Estimated by a model fitted to DFT

Calculations on a Cr(100) [Im-3m]/ZrCoBi(100) [F-43m] junction with estimated r²SCAN+rVV10 (remark: this method failed a lab check: work of separation) yield a work of separation of 2.3 J/m². With estimated r²SCAN+rVV10, we obtain for a Co2Si(100) [Pnma]/Tm(10-10) [P63/mmc] junction a work of separation of 4.23 J/m². With estimated r²SCAN+rVV10, we obtain for a Ge2As2Te5(0001) [P-3m1]/CdS(10-10) [P63mc] junction a work of separation of 0.29 J/m². Calculations on a Cu2GeS3(010) [Cc]/Ba3SiO5(112) [I4/mcm] junction with estimated r²SCAN+rVV10 yield a work of separation of 0.8 J/m². Calculations on a FeNi3(100) [Pm-3m]/ZnP2(001) [P43212] junction with estimated r²SCAN+rVV10 (remark: this method failed a lab check: work of separation) yield a work of separation of 2.85 J/m². Calculations on a HoTl(100) [Pm-3m]/Si(110) [Fd-3m] junction with estimated r²SCAN+rVV10 (remark: this method failed a lab check: work of separation) yield a work of separation of 3.16 J/m². Calculations on Im-3m Ta(111) on P-3m1 CaZn2As2(0001) with estimated r²SCAN+rVV10 (remark: this method failed a lab check: work of separation) yield a work of separation of 2.89 J/m². Calculations on a Mo3Ge(100) [Pm-3n]/InF3(10-14) [R-3c] junction with estimated r²SCAN+rVV10 (remark: this method failed a lab check: work of separation) yield a work of separation of 2 J/m². Calculations on a FeAl3Si2(110) [Pbcn]/Tl2O(0001) [R-3m] junction with estimated r²SCAN+rVV10 (remark: this method failed a lab check: work of separation) yield a work of separation of 0.52 J/m². Calculations on a Pr2O2Te(101) [I4/mmm]/CuBr(111)A [F-43m] junction with estimated r²SCAN+rVV10 yield a work of separation of 0.73 J/m². Calculations on a HoTl(100) [Pm-3m]/TaON(100) [P21/c] junction with estimated r²SCAN+rVV10 (remark: this method failed a lab check: work of separation) yield a work of separation of 3.08 J/m². With estimated r²SCAN+rVV10, we obtain for a MoO3(100) [Pnma]/Cu2ZnGeTe4(001) [I-4] junction a work of separation of 0.3 J/m².